Task: estimate the ML-r2SCAN+U and HSE06 result for YFeW<sub>2</sub>O<sub>8</sub> in P-1.
Answer: electronic contribution to the dielectric constant 4.99

Q: What does ML-r2SCAN give for Na<sub>2</sub>Sr<sub>11</sub>Th<sub>3</sub>As<sub>3</sub>N<sub>9</sub> in P2<sub>1</sub>/c?
A: The electronic contribution to the dielectric constant is 6.92.

Q: What does ML-HSE06 give for SrMn<sub>2</sub>O<sub>4</sub> in Pbcm?
A: The electronic contribution to the dielectric constant is 4.42.

Task: estimate the ML-r2SCAN result for Al<sub>3</sub>NbO<sub>6</sub> in R-3.
Answer: electronic contribution to the dielectric constant 4.76

Task: estimate the ML-r2SCAN and r2SCAN+rVV10 result for As2GeS4 in R-3m.
Answer: electronic contribution to the dielectric constant 20.9

Task: estimate the ML-HSE06 result for Cs<sub>6</sub>Al<sub>5</sub>InGa<sub>4</sub>Sb<sub>12</sub> in C2.
Answer: electronic contribution to the dielectric constant 9.3

Q: What does ML-HSE06 give for Li<sub>2</sub>Mn<sub>3</sub>GaO<sub>8</sub> in C2/m?
A: The electronic contribution to the dielectric constant is 4.56.

Task: estimate the ML-r2SCAN result for BaCuPa<sub>2</sub>O<sub>7</sub> in Pnc2.
Answer: electronic contribution to the dielectric constant 4.94

Q: What does ML-r2SCAN give for BeAl<sub>2</sub>Se<sub>2</sub>S<sub>2</sub> in C2?
A: The ε<sub>elec</sub> from r2SCAN is 5.16.

Q: What does ML-r2SCAN give for Ca<sub>10</sub>MgMo<sub>2</sub>N<sub>10</sub> in P6<sub>3</sub>/mmc?
A: The electronic contribution to the dielectric constant is 6.21.

Task: estimate the ML-HSE06 result for K<sub>2</sub>Se(CO<sub>3</sub>)<sub>2</sub>·4H<sub>2</sub>O in P2<sub>1</sub>/c.
Answer: electronic contribution to the dielectric constant 2.24

Q: What does ML-r2SCAN give for CsScS<sub>2</sub> in P3<sub>1</sub>21?
A: The electronic contribution to the dielectric constant is 3.93.